Compound, Theory, Remark, Work of separation W_sep [J/m²]
BL Cu3Te4, ML-r²SCAN+rVV10, this method failed a lab check, 0.451
BL TaPdS5, ML-r²SCAN+rVV10, this method failed a lab check, 0.341
BL CuF(OH), ML-r²SCAN+rVV10, this method failed a lab check, 0.862
BL CoNiTe2, ML-r²SCAN+rVV10, this method failed a lab check, 0.470
bilayer CrTaS4, ML-r²SCAN+rVV10, this method failed a lab check, 0.322
bilayer CrTe3, ML-r²SCAN+rVV10, this method failed a lab check, 0.417
BL TaS4I, ML-r²SCAN+rVV10, this method failed a lab check, 0.254
CuBiP2Se6 bilayer (space group No. 148), ML-r²SCAN+rVV10, this method failed a lab check, 0.271
BL V4Co2PdSe12, ML-r²SCAN+rVV10, this method failed a lab check, 0.376
BL TaFe2S2, ML-r²SCAN+rVV10, this method failed a lab check, 0.364
bilayer AsS2, ML-r²SCAN+rVV10, this method failed a lab check, 0.286
BL SnSb2Te4, ML-r²SCAN+rVV10, this method failed a lab check, 0.326
BL HfTeS, ML-r²SCAN+rVV10, this method failed a lab check, 0.278
BL ThTe2Br2, ML-r²SCAN+rVV10, this method failed a lab check, 0.229
BL NbOsTe4, ML-r²SCAN+rVV10, this method failed a lab check, 0.374
bilayer TaOsTe4, ML-r²SCAN+rVV10, this method failed a lab check, 0.364
BL CrP2S7, ML-r²SCAN+rVV10, this method failed a lab check, 0.222
BL OI2Te3, ML-r²SCAN+rVV10, this method failed a lab check, 0.279
bilayer TaPtTe5, ML-r²SCAN+rVV10, this method failed a lab check, 0.348
BL Co3S4, ML-r²SCAN+rVV10, this method failed a lab check, 0.478
BL NbFeTe3, ML-r²SCAN+rVV10, this method failed a lab check, 0.336
BL LuP2S7, ML-r²SCAN+rVV10, this method failed a lab check, 0.221
BL SiP, ML-r²SCAN+rVV10, this method failed a lab check, 0.255